A machine-learned model estimated all of the following values to approximate the stated functional; they are not calculations or measurements. Some random noise has been added.

Modelling an extra N atom between lattice sites with the Zn interstitial as its nearest neighbour in TiO2 (P42/mnm) with ML-HSE06, one finds that the binding energy (separated minus paired, all defects neutral) is about 2.96 eV.
Evaluating the neutral-pair binding energy for the nearest-neighbour pair of F at a site normally held by Se and an extra Ni atom on the monolayer in monolayer MoSe2 with ML-HSE06 gives about 1.3 eV.
The ML-HSE06 result for the pair binding energy (neutral charge states, negative if unbound) of a single N interstitial immediately neighbouring vanadium on the B sublattice in BN (P63/mmc) is 4.49 eV.
The ML-HSE06 data give the pair binding strength (energy by which the neutral pair lies below its separate neutral constituents) for the Mn interstitial in the first coordination shell of the F_i defect in bulk hexagonal BN as 3.23 eV.
If ML-HSE06 is used for C at a site normally held by O in the first coordination shell of a single Zn interstitial in hexagonal La2O3 (remark: all defects neutral), the resulting binding energy is 4.7 eV.
For the 1NN complex of an interstitial Cr atom with a vacancy on the O sublattice in Ga2O3 (C2/m), the ML-HSE06 pairing energy (isolated neutral defects minus neutral pair, positive if bound) is 1.65 eV.
With exchange and correlation described by ML-HSE06, the neutral-pair binding energy (positive when the pair is more stable than its separate neutral parts) for C on the F sublattice paired with a single Pd interstitial at nearest-neighbour distance in fluorite CaF2 is 5.2 eV.
Our ML-HSE06 estimate of the pairwise binding energy for the 1NN complex of Mg occupying one Si site with Pd at an interstitial site in 3C-SiC (remark: all defects neutral) is 2.9 eV.
For reference, the ML-HSE06 association energy (energy released on pairing, with all species neutral) for a defect pair in β-Si3N4 with B occupying one Si site next to As at a site normally held by N is 1.61 eV.
Our ML-HSE06 estimate of the defect binding energy (pair and separate parts all uncharged, positive means bound) for the B vacancy paired with the Y_B substitutional defect at nearest-neighbour distance in bulk hexagonal BN is 3.60 eV.
In ML-HSE06, the pairwise binding energy associated with the Br-on-Te substitution and the Ge_Cd substitutional defect side by side in zinc-blende CdTe (remark: all defects neutral) is 1.0 eV.
ML-HSE06 predicts the pair binding energy for the Na_i defect immediately neighbouring the Te monovacancy in CdTe (F-43m) (remark: all defects neutral) to be about 1.0 eV.
Question: For the 1NN complex of an extra Au atom between lattice sites with N on the Te sublattice in CdTe, what is the neutral complex binding energy in ML-HSE06? Answer: 1.16 eV.
With the ML-HSE06 functional, the binding energy (drop in energy from two distant neutral defects to one neutral pair) for the 1NN complex of Te occupying one O site with a single H interstitial in α-quartz SiO2 works out to -0.54 eV.
When the Bi-on-S substitution with interstitial Nb as its nearest neighbour in zinc-blende ZnS (remark: all defects neutral) is treated with ML-HSE06, the defect-pair binding energy is about 3.8 eV.
Next is the 1NN complex of the Te-on-As substitution with a single W atom replacing In in In0.5Ga0.5As, with In and Ga in alternate (001) planes (the real alloy is mostly random), where ML-HSE06 puts the pairing energy (isolated neutral defects minus neutral pair, positive if bound) at 0.1 eV.
Going by ML-HSE06, the pair stabilization energy (energy saved by combining two neutral defects into a neutral complex) for the nearest-neighbour configuration of an interstitial Fe atom and Pd substituting for Si in HfSiO4 should be 6.5 eV.
